ML estimates for real and hypothetical materials

Formula; Symmetry; System; Method; Remark; Result
Fe(100) (Im3̄m) covered by Tl(101̄0) (P6₃/mmc); -; -; ML-r²SCAN+rVV10; this method failed a lab check; ideal work of separation 1.76 J/m^2
Hg₇LiCu₆O₁₂Cl₄; P1; -; ML-r²SCAN+rVV10; -; G 15.9 GPa
CoAsO₄; Pnma; -; ML-r²SCAN+U and HSE06; -; εs 10.8
Hf₃AsFe; Cmcm; -; ML-r²SCAN; -; K0 141 GPa
Y₃BiO₃ (yttrium bismuth oxide); C2/m; Sm(Y) center; ML-r²SCAN with HSE06 band edges; "further charges may be stable; 4f levels left out"; (0/+) level relative to the valence band maximum 0.01 eV
V₅MnBeSi (vanadium manganese beryllium silicide); Pmm2; -; ML-r²SCAN; -; formation energy -0.29 eV per atom
Sr₂PoO₃; Immm; -; ML-r²SCAN; -; formation energy -2.24 eV per atom
C₄H₅AgN₄O₃; P2₁; -; ML-r²SCAN+rVV10; -; estimated energy gap 2.77 eV